Predictions of a model fitted to DFT for real and hypothetical materials (not simulated directly):

Calculations on I41/amd BaCu2O2(100) on Fd-3m C(111), fit 3 with ML-r²SCAN+rVV10 with HSE06 band edges yield an E_v(BaCu₂O₂) - E_v(C) of 0.77 eV. With ML-HSE, we obtain for a Hᵢ center in Cs₂Ni₃S₄ (space group P6₃/mmc) (remark: further charges may be stable) a (0/−) level relative to the valence band maximum of 1.76 eV. Calculations on amorphous Zn₂₁.₉Te₁₅.₃Ga₄.₁O₅₈.₇ with ML-r²SCAN (remark: a learned potential made the glass) yield an ε_s of 15.0. Calculations on the BiGaO₃/AgSbO₃ heterojunction, (001) orientation, at the in-plane lattice constant of NdGaO₃ with an ML model of a dielectric-dependent hybrid + spin-orbit coupling (remark: this method failed a lab check) yield an E_v(BiGaO₃) - E_v(AgSbO₃) of 0.22 eV. Calculations on La2GaAlO6 (space group P21/c) with ML-HSE yield an estimated bandgap energy of 5.89 eV. Calculations on Hf₂CeN₄ (space group Cmcm) with ML-G0W0 with spin-orbit coupling yield an estimated bandgap energy of 0.73 eV. With ML-DD-RSH-CAM, we obtain for a Cl(O) center in BaO (space group P6₃/m) (remark: further charges may be stable) a (+/0) level relative to the valence band maximum of 4.52 eV. With ML-r²SCAN, we obtain for Be2BPN4 (space group P21/c) a static ε_r of 8.5. With ML-HSE, we obtain for amorphous La0.6Si0.34Al0.06O1.67 (remark: a learned potential made the glass) an estimated energy gap including band tails of 5.49 eV. With ML-r²SCAN, we obtain for amorphous Ta₂₀.₁Al₅.₉Zr₅O₆₉ (remark: a learned potential made the glass) an ε_s of 16.6. Calculations on Si/Ta site exchange in Ta₂Si (space group I4/mcm) (charge: 0) with ML-r²SCAN yield a formation energy of a close antisite pair of 4.92 eV. With ML-HSE, we obtain for the (100) Sr₂VO(PO₄)₂ surface (space group Cc) (from the bulk band edges) an ionisation energy of 7.44 eV. Calculations on UMo₂I₂O₁₆ (space group P1̄) with ML-HSE yield an estimated bandgap energy of 3.27 eV. Calculations on CoRh₂S₄ (space group Fd3̄m) with ML-r²SCAN yield a compression modulus of 110 GPa. Calculations on a film of Ta(110) on Si₃N₄(101̄0) (α-silicon nitride type) with ML-r²SCAN+rVV10 (remark: this method failed a lab check) yield an interface separation energy of 3.61 J/m^2. Calculations on a C(P) center in InAl₂P₃ (space group Cc) (at the chemical potential limit most favorable to the defect) with ML-r²SCAN with HSE06 band edges (remark: further charges may be stable) yield a defect formation energy at mid-gap of 1.58 eV. Calculations on a neutral Te vacancy in Cu2MgSnTe4 (space group I-4) (Te-rich) with ML-r²SCAN yield a formation enthalpy of 1.90 eV. With ML-r²SCAN, we obtain for amorphous Ta₁₃.₄Ba₈.₃Al₈Y₆.₅O₆₃.₇ (remark: a learned potential made the glass) an ε_s of 14.5. Calculations on amorphous Y₃₀.₈Sn₄.₆Ta₂.₇O₆₂ with ML-r²SCAN+rVV10 (remark: a learned potential made the glass) yield a density of 5.62 g/cm³. With ML-r²SCAN, we obtain for C₆H₈CuN₆O₈ (space group P2₁/c) a mean κ_lat at 300 K with no phonon–isotope scattering (r2SCAN phonon BTE) of 1.56 W/(m·K). Calculations on the 1L ZrSe₂/Cd(0001) interface with ML-r²SCAN+rVV10 yield a work of separation without relaxation of 0.58 J/m^2. With ML-r²SCAN, we obtain for the interface between crystalline IrWN₂ and a-Al₂O₃, with 7 interfacial O atoms per nm² (remark: a learned potential made the glass) an ideal work of separation with unrelaxed surfaces of 2.75 J/m^2. With ML-r²SCAN+rVV10, we obtain for the 1L WS₂/NiTe₂ interface a work of separation without relaxation of 0.29 J/m^2. With ML-r²SCAN+rVV10 with HSE06 band edges, we obtain for cubic K₃AuO(110) covered by cubic SrPd₂(100) (remark: this method failed a lab check) an n-SBH of -0.11 eV. Calculations on trigonal Te(101̄0) covered by rhombohedral PdCoO₂(011̄2) with ML-r²SCAN+rVV10 with HSE06 band edges (remark: this method failed a lab check) yield an n-SBH of 0.28 eV. Calculations on the (100) K₂AlTi₂BO₈ surface (space group Pna2₁) with ML-r²SCAN yield a surface energy σ of 0.80 J/m^2. Calculations on monolayer BiOI on NbS2 with ML-r²SCAN+rVV10 yield a work of separation without relaxation of 0.25 J/m^2. Calculations on Mg₂ZnSb₂ (space group C2) with ML-r²SCAN+rVV10 yield an effective mass (holes) of 0.34 m0. Calculations on LiLuF4 (space group P4/nbm) with ML-r²SCAN yield an effective mass (holes) of 6.7 m0. Calculations on a neutral Ca vacancy in Ca3MoO6 (space group C2/m) (Ca-rich) with ML-r²SCAN yield a formation enthalpy of 8.64 eV. With ML-HSE, we obtain for amorphous Si67Sr24Al9 oxide (remark: a learned potential made the glass) an estimated energy gap including band tails of 5.46 eV. Calculations on Cu₂Ti₂AsP₃ (space group C2) with ML-r²SCAN yield a shear modulus of elasticity of 38.9 GPa.